Estimated by a model fitted to DFT

{"formula": "HfO2", "case": "+1 state of vacancy-mediated N_O (V_O partner), monoclinic", "xc": "ML-HSE06", "rate-limiting migration barrier [eV]": 2.31}
{"formula": "alpha-Al2O3", "sg": "R-3c", "case": "Re on Al's site next to interstitial Cr", "xc": "ML-estimated HSE06", "remark": "shallow levels aren't counted", "position of the -1/-2 level above the VBM [eV]": 7.34}
{"formula": "4H-SiC", "sg": "P63mc", "case": "F_C-C_i complex", "xc": "surrogate HSE06", "binding energy evaluated at mid-gap [eV]": 4.32}